Rough figures, taken from calculations and perturbed at random.

If you need the complex binding energy (energy released on pairing) for neutral pair from neutral constituents for Cl on Se's site next to Ta on W's site in 2H-WSe2 (P63/mmc), approximate HSE06 gives 2.05 eV.
Based on approximate HSE06, the complex binding energy (energy released on pairing) for neutral pair from neutral constituents for a complex of a nitrogen atom occupying an oxygen lattice site and a germanium atom occupying an indium lattice site in bixbyite In2O3 is estimated at about 1.9 eV.
For the complex binding energy (energy released on pairing) for neutral pair from neutral constituents of a complex of an arsenic atom occupying a tellurium lattice site and an arsenic atom occupying a tellurium lattice site in cubic CdTe (remark: the host may rearrange around As_Te–As_Te(0)), approximate HSE06 yields about 0.37 eV.
Result for a complex of a substitutional selenium atom and a substitutional antimony atom in diamond cubic Si, approximate HSE06 level, complex binding energy (energy released on pairing) for neutral pair from neutral constituents: about 0.7 eV.
The predicted complex binding energy (energy released on pairing) for neutral pair from neutral constituents for a complex of a nitrogen atom occupying an oxygen lattice site and a nitrogen atom occupying an oxygen lattice site in cubic Y2O3 (Ia-3), using approximate HSE06, is about 1.0 eV.
Approximate HSE06 puts the complex binding energy (energy released on pairing) for neutral pair from neutral constituents for a complex of hydrogen at an interstitial site and hydrogen at an interstitial site in A-La2O3 at 3.1 eV.
For the complex binding energy (energy released on pairing) for neutral pair from neutral constituents of a complex of a silicon atom occupying a germanium lattice site and an antimony atom occupying a germanium lattice site in rutile GeO2, approximate HSE06 yields -0.2 eV.
Applied to a complex of an yttrium atom occupying an aluminum lattice site and a hafnium atom occupying an aluminum lattice site in wurtzite AlN (P63mc), approximate HSE06 gives the complex binding energy (energy released on pairing) for neutral pair from neutral constituents as about 1.1 eV.
If approximate HSE06 is used for a complex of hydrogen at an interstitial site and an indium atom occupying a zinc lattice site in zincite (ZnO), the resulting complex binding energy (energy released on pairing) for neutral pair from neutral constituents is about -0.37 eV.
With approximate HSE06, the complex binding energy (energy released on pairing) for neutral pair from neutral constituents for a complex of a lithium atom occupying a beryllium lattice site and a boron atom occupying a beryllium lattice site in bromellite (BeO) is 8.07 eV.
The approximate HSE06 prediction for the complex binding energy (energy released on pairing) for neutral pair from neutral constituents of F on N's site next to F on N's site in wurtzite GaN (P63mc) is 1.61 eV.
